compound; symmetry; functional; predicted Eg (with SOC) [eV]
C5H12N8O8; I-4; ML-HSE; 4.88
CaMgPt2Si2; P-3m1; ML-r²SCAN; 0.00
Cu2GeS2Se2Zn; C2; ML-HSE; 1.30
Ga2Mg2Te5; P-3m1; ML-HSE; 0.48
Ga2O6SiSr; P21/c; ML-r²SCANh; 5.07
Ag5AlS4; Cc; ML-HSE; 1.46
Eu2Te5O13; P-1; ML-r²SCAN+rVV10; 0.36
Mn2GeTe6; Imma; ML-r²SCAN+rVV10; 0.00